Estimated by a model fitted to DFT

When Mg-ended MgB2(0001) (aluminium diboride type) with a Be(0001) overlayer is calculated with estimated r²SCAN+rVV10 (remark: this method has passed no lab check, and failed one on pairs that react), the separation work is 2.41 J/m^2.
We ran estimated r²SCAN+rVV10 on tetragonal MgF2(101) on orthorhombic AlO2H(100) and found that its ideal work of separation (W_sep) is 1.75 J/m^2.